Predictions of a model fitted to DFT (not first-principles results)

When migration of the oxygen interstitial in Ba₃Au₂O₆ (barium gold oxide) (I4/mmm, No. 139) (ion charge: -2, path: the easiest) is calculated with ML-HSE06 on a learned potential's paths, the migration barrier is 1.31 eV.
We ran ML-HSE06 on a learned potential's paths on vacancy-mediated lanthanum self-diffusion in LaVO₄ (lanthanum vanadium oxide) (I4₁/amd, No. 141) (ion charge: 3, path: the easiest) and found that its migration barrier is 1.92 eV.
When O migration by the vacancy mechanism in Rb3AcV2O8 (P-3m1) (charge: -2, path: the easiest) is calculated with ML-HSE06 on a learned potential's paths, the migration barrier is 0.42 eV.
We ran ML-r2SCAN on a learned potential's paths on vacancy-mediated hafnium self-diffusion in ordered Hf₀.₉₃₇₅Ti₀.₀₆₂₅O₂ (R3m, No. 160) (ion charge: 2, path: the easiest) and found that its migration barrier is 2.85 eV.
When migration of the selenium interstitial in wurtzite MnSe (path: the easiest) is calculated with ML-HSE06 on a learned potential's paths, the migration barrier is 0.45 eV.
We ran ML-r2SCAN on a learned potential's paths on migration of the gold interstitial in intermetallic Ag₄AuSn (Amm2, No. 38) (path: the easiest) and found that its migration barrier is 0.23 eV.
When migration of the cadmium interstitial in ordered Cd₀.₅Zn₀.₅Sb₂ (P4₁, No. 76) (ion charge: 3, path: the easiest) is calculated with ML-r2SCAN on a learned potential's paths, the migration barrier is 0.40 eV.
We ran ML-r2SCAN on a learned potential's paths on Mo migration by the vacancy mechanism in Mo2C (P-3m1) (path: the easiest) and found that its migration barrier is 2.42 eV.